{"compound": "In9Zn2Sn3", "space_group": "Immm", "method": "ML-r²SCAN", "formation enthalpy with spin-orbit coupling [eV per atom]": 0.10}
{"compound": "AlTi9Mn2", "space_group": "P4/mmm", "method": "ML-r²SCAN", "reflectivity at 650 nm [%]": 56.1}
{"compound": "SnGa2BeP4", "space_group": "I-4", "method": "ML-HSE06+D3", "magnetic moment [μB per atom]": 0.000}
{"compound": "Pm5Si3", "space_group": "I4/mcm", "method": "ML-r²SCAN", "elastic constant C44 [GPa]": 36.4}